These calculated values have been blurred a little, so none is exact

Task: estimate the approximate HSE06 result for a complex of substitutional Hf on the Si site and the C_Si substitutional defect at nearest-neighbour separation in beta-Si3N4 (remark: some electrons of C_Si–Hf_Si(-4) may be the host's own; C_Si–Hf_Si(-4) may not be converged; some electrons of Hf_Si(-2) may be the host's own).
Answer: binding energy (positive if they attract) (C_Si(-2) + Hf_Si(-2) → C_Si–Hf_Si(-4)) 1.83 eV

Task: estimate the approximate HSE06 result for aluminum replacing a zinc atom next to fluorine on the oxygen site in InGaZnO4 in P2/m (an ordered alloy).
Answer: neutral-state association energy -0.83 eV

Task: estimate the approximate HSE06 result for an Al vacancy beside Be substituting for Al in wurtzite AlN (remark: Be_Al–v_Al can rearrange into a lower defect; v_Al can rearrange into a lower defect).
Answer: pair binding energy (Be_Al(-1) + v_Al(-1) → Be_Al–v_Al(-2)) -0.16 eV

Task: estimate the approximate HSE06 result for a complex of substitutional fluorine on the oxygen sublattice and a Zr_Hf substitution in HfO2 in Pca21.
Answer: binding energy evaluated at mid-gap 0.06 eV

Q: What does approximate HSE06 give for S on C's site next to S on C's site in 4H-SiC?
A: The charge-conserving binding energy for S_C(+1) + S_C(+2) → S_C–S_C(+3) is -1.33 eV.

Q: What does approximate HSE06 give for Ga on Mg's site next to interstitial H in rock-salt MgO?
A: The binding energy for Ga_Mg(+1) + H_i(-1) → Ga_Mg–H_i(0) is 1.36 eV.

Q: What does approximate HSE06 give for a complex of W replacing a Hf atom and an O_i interstitial in Hf0.5Zr0.5O2 in hafnia's polar orthorhombic form, with Hf and Zr in alternate (001) planes?
A: The pair binding energy for a Fermi level at mid-gap is 1.15 eV.

Q: What does approximate HSE06 give for an As_N substitution paired with a S_N substitution in wurtzite GaN?
A: The complex binding energy for total charge +2 is -0.53 eV.

Task: estimate the approximate HSE06 result for a nearest-neighbor pair of a V_O vacancy and Ge in place of one Zr atom in monoclinic ZrO2 in P21/c.
Answer: binding energy for E_F pinned at the conduction band's bottom 0.71 eV

Task: estimate the approximate HSE06 result for the H interstitial directly beside a vacancy left by a missing O atom in theta-Al2O3.
Answer: binding energy (positive if they attract) (v_O(0) + H_i(-1) → v_O–H_i(-1)) 0.27 eV

Task: estimate the approximate HSE06 result for Sn on the In sublattice with substitutional Sn on the In site as its nearest neighbour in In0.5Ga0.5As, with In and Ga in alternate (001) planes (the real alloy is mostly random) (remark: Sn_In–Sn_In(+2) can rearrange into a lower defect).
Answer: binding energy of the pair in charge state +2 -0.74 eV

Q: What does approximate HSE06 give for F on O's site next to Ga on Sn's site in rutile SnO2?
A: The binding energy, neutral complex from neutral partners is 2.33 eV.